Within ML-r2SCAN, YTa2Sb4 (I4/mmm, #139) is found to have a C66 of 73.0 GPa.
Within ML-r2SCAN+rVV10 with HSE06 band edges, an IrO2(100)/CaMg2Bi2(0001) Schottky contact (remark: this method failed a lab check) is found to have a barrier height ΦBp of -0.25 eV.
Within ML-r2SCAN, Mg2Ag5 (C2/c) is found to have an average imaginary part of the interband relative permittivity (800–2500 nm) of 37.9.
CdRuO3 (Pm-3m, #221) was studied in ML-r2SCAN, where its average imaginary part of the interband relative permittivity (800–2500 nm) equals 6.4.
Within ML-r2SCAN, Ca4Si4O11 (Pm, #6) is found to have an e⁻ polaron binding energy of 203 meV.
Hg3BeSe4 (I-42m, #121) was studied in ML-GW (G0W0 from r2SCAN), where its predicted lowest direct bandgap equals 0.77 eV.
Within ML-r2SCAN+rVV10, trigonal SiO2(10-10) with a LiCl(100) overlayer is found to have a dipole-induced potential shift at the interface of -1.98 eV.
CrAu7 (Fm-3m, #225) was studied in ML-r2SCAN, where its min(E_non-FM) − EFM equals -18 meV per magnetic atom.